Estimated by a model fitted to DFT

Fm$\bar{3}$m ThGe(100)/I4/mmm In(110) junction; ML-r²SCAN+rVV10; work of separation per unit area 1.28 J/m²
Pm-3m Ti3InN(111) on P63/mmc Ru(0001); ML-r²SCAN+rVV10; work of separation per unit area 4.98 J/m²
Pnma YAlO$_3$(110)/F$\bar{4}$3m BN(111)A junction; ML-r²SCAN+rVV10; work of separation per unit area 2.71 J/m²
P6$_3$/mmc NbSe$_2$(0001)/P6$_3$/mmc Os(0001) junction; ML-r²SCAN+rVV10; work of separation per unit area 1.76 J/m²